Surrogate-model predictions

- Pm-3m FeNi3(111) on P63mc CdS(0001)A: ML-estimated r2SCAN+rVV10 (remark: this method failed a lab check: work of separation) work of separation 1.9 J/m²
- Re(0001) (P6_3/mmc) deposited on Mg(10-10) (P6_3/mmc): ML-estimated r2SCAN+rVV10 work of separation 2.7 J/m²